Surrogate-model predictions for real and hypothetical materials (not calculations)

intermetallic CoLi2 (space group P63/mmc), Li–Co antisite pair, charge: 0; ML-DFT-r2SCAN; energy to exchange two nearby atoms 0.8 eV